# Machine-learning estimates for materials that may not exist

Task: estimate the ML-r2SCAN meta-GGA result for PbCd(CO₃)₂ (R-3, no. 148).
Answer: ΔHf -1.49 eV atom⁻¹

Q: What does ML-r2SCAN+rVV10 give for the Ag(001)/wurtzite-type GaN(10−10) interface (remark: this method failed a lab check)?
A: The interfacial work of separation is 1.39 J m-2.

Task: estimate the ML-r2SCAN+rVV10 with HSE06 band edges result for cubic AlP(100) deposited on tetragonal CuInSe₂(101).
Answer: barrier height for holes going from the film to the substrate -0.64 eV

Q: What does ML-r2SCAN meta-GGA give for a (11-1)-oriented surface of Al₂Sn₂O₇ (C2/c, no. 15)?
A: The IP is 7.58 eV.

Q: What does ML-r2SCAN+rVV10 give for CsZnAsTe₃ (P2₁/m, no. 11)?
A: The shear modulus is 12.3 GPa.

Task: estimate the ML-r2SCAN+rVV10 result for a (001)-oriented surface of BaMg₂Se₃ (Immm, no. 71) (from the bulk band edges).
Answer: IP 4.63 eV

Task: estimate the ML-r2SCAN meta-GGA result for a stack with a mixed oxide of rubidium (50%) and titanium (50%) between amorphous SiO₂ and amorphous HfO₂ (remark: a learned potential made the glass; this method failed a lab check; the HfO2 is largely crystalline).
Answer: shift in threshold voltage -1.126 V

Task: estimate the ML-r2SCAN meta-GGA result for a stack with a mixed oxide of calcium (50%) and gallium (50%) between amorphous SiO₂ and amorphous HfO₂ (remark: a learned potential made the glass; this method failed a lab check; the HfO2 is largely crystalline).
Answer: shift in threshold voltage -0.456 V

Q: What does ML-r2SCAN meta-GGA give for crystalline Pb3IrN4 on amorphous HfO2 (remark: a learned potential made the glass; this method failed a lab check)?
A: The gate electrode EWF is 4.21 eV.

Task: estimate the ML-r2SCAN meta-GGA result for a dilute Cr solute in Rh (Fm-3m).
Answer: impurity solution energy relative to its pure element -0.57 eV

Task: estimate the ML-r2SCAN meta-GGA result for BaMnP₂S₆ (C2/c, no. 15).
Answer: shear modulus 16.0 GPa

Task: estimate the ML-HSE06 hybrid DFT result for a Sb_O center in Y₃Ga₅O₁₂ garnet (remark: further charges may be stable).
Answer: acceptor level (0/-1) above Ev 3.96 eV